Estimated by a model fitted to DFT

crystal	method	remark	W_sep [J/m2]
P4/mbm Nb3B2(100) on Fm-3m ZrN(100)	ML-estimated r²SCAN+rVV10	-	3.59
I4/mmm Y2BiO2(103) on P63/mmc Li3P(10-10)	ML-estimated r²SCAN+rVV10	this method failed a lab check: work of separation	0.79
LaSe (100) [Fm-3m]/Ni₃P (110) [I-4] stack	ML-estimated r²SCAN+rVV10	-	2
Ra (110) [Im-3m]/LaAlO₃ (11-20) [R-3c] stack	ML-estimated r²SCAN+rVV10	this method failed a lab check: work of separation	0.89
ZrW₂ (110) [Fd-3m]/HoTl (110) [Pm-3m] stack	ML-estimated r²SCAN+rVV10	-	3.48
Pd₂Si (0001) with a Pb (111) overlayer	ML-estimated r²SCAN+rVV10	this method has passed no lab check, and failed one on pairs that react	1.75
HoTl (110) [Pm-3m]/Ni₃Sn₄ (100) [C2/m] stack	ML-estimated r²SCAN+rVV10	-	2.68
TaN (10-10) [P-6m2]/SrN₆ (001) [Fddd] stack	ML-estimated r²SCAN+rVV10	this method failed a lab check: work of separation	0.6